# Neural-network predictions for known or invented materials (not simulated directly)

We ran ML-DFT-r2SCAN on LiY3Te4 [I4/mmm] (remark: without LO-TO splitting) and found that its maximum zone-center phonon frequency (no LO-TO splitting) is 204 cm^-1.
When Mg3Nb2O8 [C2/m] is calculated with ML-DFT-r2SCAN (remark: without LO-TO splitting), the maximum zone-center phonon frequency (no LO-TO splitting) is 849 cm^-1.
When Sc2Fe2Pt [P4/mbm] is calculated with ML-DFT-r2SCAN (remark: without LO-TO splitting), the maximum zone-center phonon frequency (no LO-TO splitting) is 294 cm^-1.
When BaSr3Au8S8 [I41/amd] is calculated with ML-r2SCAN+rVV10 (remark: without LO-TO splitting), the maximum zone-center phonon frequency (no LO-TO splitting) is 383 cm^-1.
We ran ML-DFT-r2SCAN on Hf6Ta2Ti4FeN14 [P2/m] (remark: without LO-TO splitting) and found that its maximum zone-center phonon frequency (no LO-TO splitting) is 653 cm^-1.
When BaTl2S2 [I4/mmm] is calculated with ML-DFT-r2SCAN (remark: without LO-TO splitting), the maximum zone-center phonon frequency (no LO-TO splitting) is 213 cm^-1.
When Ca4SnIrAs2O12 [P-1] is calculated with ML-r2SCAN+U (remark: without LO-TO splitting), the maximum zone-center phonon frequency (no LO-TO splitting) is 757 cm^-1.
When Si3As2S3 [Cmc2_1] is calculated with ML-r2SCAN+rVV10 (remark: without LO-TO splitting), the maximum zone-center phonon frequency (no LO-TO splitting) is 567 cm^-1.